{"formula": "Al0.375Ga0.625Sb/AlAs0.8125Sb0.1875 heterojunction grown on InAs0.8125P0.1875(001)", "xc": "ML-HSE06+SOC", "remark": "this method failed a lab check", "electron barrier from the first layer into the second [eV]": -0.4}
{"formula": "triclinic Mg3Si4O10(O2)", "sg": "P-1, No. 2", "xc": "ML-r²SCAN+rVV10", "energy of formation [eV/atom]": -2.9}
{"formula": "triclinic NiGa2Se4", "sg": "P1, No. 1", "xc": "ML-r2SCAN", "hole mass [m_e]": 1.6}
{"formula": "1L-SnS/Sb (0001)", "xc": "ML-r²SCAN+rVV10", "unrelaxed work of separation [J/m²]": 0.3}
{"formula": "barite-type RaSO4(210) surface", "xc": "ML-r²SCAN+rVV10", "surface energy [J/m2]": 0.5}
{"formula": "interface between Hf and SiGe (100)", "xc": "ML-r²SCAN with HSE06 band edges", "remark": "this method failed a lab check", "electron barrier [eV]": 0.4}
{"formula": "tetragonal Y2La(110) surface", "sg": "I4/mcm, No. 140", "xc": "ML-r2SCAN", "work function [eV]": 2.9}
{"formula": "interface between IrO2 and AlN (000-1)", "xc": "ML-r²SCAN with HSE06 band edges", "remark": "this method failed a lab check", "electron barrier [eV]": 4.1}
{"formula": "In0.0625Ga0.9375As0.8125Sb0.1875/AlP on AlAs0.55Sb0.45(001)", "xc": "ML-HSE06+SOC", "remark": "this method failed a lab check", "electron barrier from the first layer into the second [eV]": 0.0}
{"formula": "In0.1875Al0.125Ga0.6875Sb/In0.4375Al0.5625As0.3125Sb0.6875 heterojunction grown on InSb(001)", "xc": "ML-HSE06+SOC", "remark": "this method failed a lab check", "hole barrier from the first layer into the second [eV]": 0.3}
{"formula": "trigonal InTa2Se2Pt2", "sg": "P-3m1, No. 164", "xc": "ML-r2SCAN", "energy of formation [eV/atom]": -0.6}
{"formula": "monoclinic V2Te9(11-1) surface", "sg": "C2/c, No. 15", "xc": "ML-r²SCAN+rVV10", "surface energy [J/m2]": 0.2}